Machine-learning estimates, not calculations

With surrogate r2SCAN+rVV10, we obtain for CuAl2(101) (I4/mcm)/Co2Si(001) (Pnma) a work per unit area to separate the interface into two free surfaces of 3.75 J m⁻².

With surrogate r2SCAN+rVV10, we obtain for Re(0001) (P6_3/mmc)/Co2B(101) (I4/mcm) a work per unit area to separate the interface into two free surfaces of 5.2 J m⁻².

Calculations on Al2O3(0001) (R-3c)/Mg3Sb2(0001) (P-3m1) with surrogate r2SCAN+rVV10 yield a work per unit area to separate the interface into two free surfaces of 2.5 J m⁻².

With surrogate r2SCAN+rVV10, we obtain for RbDyS2(0001) (R-3m)/V2O5(001) (P2_1/m) a work per unit area to separate the interface into two free surfaces of 0.53 J m⁻².

Calculations on TaC(100) (Fm-3m)/ThNiSn(110) (F-43m) with surrogate r2SCAN+rVV10 (remark: this method failed a lab check: work of separation) yield a work per unit area to separate the interface into two free surfaces of 1.99 J m⁻².

Calculations on Cu2SiS3(010) (Cc)/CaO(100) (Fm-3m) with surrogate r2SCAN+rVV10 yield a work per unit area to separate the interface into two free surfaces of 0.85 J m⁻².

With surrogate r2SCAN+rVV10, we obtain for Pnma BaI2(101) on P42/mnm TiO2(101) a work per unit area to separate the interface into two free surfaces of 0.45 J m⁻².

With surrogate r2SCAN+rVV10, we obtain for YZn(100) (Pm-3m)/PtS2(0001) (P-3m1) (remark: this method failed a lab check: work of separation) a work per unit area to separate the interface into two free surfaces of 2.99 J m⁻².

Calculations on HfB2(10-11) (P6/mmm)/MoP(0001) (P-6m2) with surrogate r2SCAN+rVV10 yield a work per unit area to separate the interface into two free surfaces of 4.78 J m⁻².

Calculations on AlTi4N3(0001) (P6_3/mmc)/CaCO3(0001) (R-3c) with surrogate r2SCAN+rVV10 (remark: this method failed a lab check: work of separation) yield a work per unit area to separate the interface into two free surfaces of 1.68 J m⁻².

With surrogate r2SCAN+rVV10, we obtain for I4/mmm Sr4P2O(001) on F-43m AgI(100) a work per unit area to separate the interface into two free surfaces of 0.9 J m⁻².

With surrogate r2SCAN+rVV10, we obtain for Fd-3m MgSc2S4(110) on Pnma NdRhO3(100) a work per unit area to separate the interface into two free surfaces of 1.86 J m⁻².

With surrogate r2SCAN+rVV10, we obtain for TaGe2(0001) (P6_222)/KCl(110) (Fm-3m) (remark: this method failed a lab check: work of separation) a work per unit area to separate the interface into two free surfaces of 0.63 J m⁻².

With surrogate r2SCAN+rVV10, we obtain for Ni2Ge(001) (Pnma)/TaNi3(100) (Pmmn) a work per unit area to separate the interface into two free surfaces of 4.14 J m⁻².

Calculations on CdUO4(010) (Cmmm)/Bi12SiO20(100) (I23) with surrogate r2SCAN+rVV10 yield a work per unit area to separate the interface into two free surfaces of 0.65 J m⁻².

With surrogate r2SCAN+rVV10, we obtain for Ti5Te4(100) (I4/m)/BaSnO3(110) (Pm-3m) (remark: this method failed a lab check: work of separation) a work per unit area to separate the interface into two free surfaces of 0.85 J m⁻².

With surrogate r2SCAN+rVV10, we obtain for I4/mmm Gd2BiO2(001) on Im-3m Ta(100) a work per unit area to separate the interface into two free surfaces of 3.21 J m⁻².

Calculations on Mg3NF3(100) (Pm-3m)/PbZrO3(001) (Pbam) with surrogate r2SCAN+rVV10 yield a work per unit area to separate the interface into two free surfaces of 2.56 J m⁻².

Calculations on the anatase-structured TiO2(101)/Y(0001) interface with surrogate r2SCAN+rVV10 (remark: this method failed a lab check: a work of adhesion's change between two substrates) yield a reversible work per unit area to separate the interface into two free surfaces of 2.85 J m⁻².

With surrogate r2SCAN+rVV10, we obtain for CoSi(110) (P2_13)/InGaSb2(112) (P-4m2) [zincblende (110)] (remark: this method failed a lab check: work of separation) a work per unit area to separate the interface into two free surfaces of 1.53 J m⁻².

Calculations on Ti5Si4(100) (P4_12_12)/ZrTe(11-20) (P-6m2) with surrogate r2SCAN+rVV10 yield a work per unit area to separate the interface into two free surfaces of 2.38 J m⁻².

With surrogate r2SCAN+rVV10, we obtain for CdS(11-20) (P6_3mc)/Rb2O(110) (Fm-3m) a work per unit area to separate the interface into two free surfaces of 0.92 J m⁻².

Calculations on XeF4(10-2) (P2_1/c)/Sr2Ta2O7(010) (Cmcm) with surrogate r2SCAN+rVV10 yield a work per unit area to separate the interface into two free surfaces of 0.64 J m⁻².

With surrogate r2SCAN+rVV10, we obtain for MoO2(101) (P4_2/mnm)/Hf(0001) (P6_3/mmc) a work per unit area to separate the interface into two free surfaces of 4.44 J m⁻².